Rough figures, taken from calculations and perturbed at random.

In this work, the transition level ε(1−/2−) measured down from the CBM for the (Ga_Zn + V_In) complex in monoclinic InGaZnO4 (P2/m, ordered alloy phase) (remark: Ga_Zn–v_In can rearrange into a lower defect) at the approximate HSE06 hybrid DFT level is 2.13 eV.
At the approximate r2SCAN meta-GGA level, the ΔE for impurity transfer (bulk Si → bulk Si0.5Ge0.5) for an interfacial Sn_Ge or Sn_Si defect in the Si0.5Ge0.5/Si(111) heterostructure (sheet concentration of 1.95×10¹⁴ atoms/cm²) (remark: the alloy is an ordered stand-in) is 0.07 eV.
Turning to Bi_Ge or Bi_Si at the Ge/Si0.25Ge0.75(001) heterointerface (sheet concentration of 1.59×10¹⁴ atoms/cm²) (remark: the alloy is an ordered stand-in), the approximate HSE06 hybrid DFT segregation energy from bulk Ge amounts to about 0.02 eV.
Note that the approximate r2SCAN (VASP, relaxed) segregation energy relative to the bulk for the Se dopant occupying Si site 1 in plane 1 of an amorphous Ti0.50Si0.50 contact to Si (3 Ti and 3 Si nearest neighbors, sample 2) is -2.20 eV.
Entry for the (V_Ge + V_O) complex in alpha-quartz GeO2 (remark: the host may rearrange around v_Ge–v_O(0); v_Ge–v_O(0) may not be converged; v_Ge–v_O can rearrange into a lower defect; v_Ge can rearrange into a lower defect): approximate r2SCAN meta-GGA pairing energy (V_Ge^{×} + V_O^{×} ⇌ (V_Ge–V_O)^{×}, isolated defects minus complex) = about 4.04 eV.
At the approximate r2SCAN+rVV10 with HSE06 band edges level, the conduction-band offset (In2Ge2O7 minus Sb2Te2Se) for monoclinic In2Ge2O7(010) on a rhombohedral Sb2Te2Se(0001) substrate is about 1.4 eV.
Turning to cubic ErSb(100)/tetragonal WSi2(001), the approximate r2SCAN+rVV10 ideal work of separation amounts to 1.73 J/m^2.
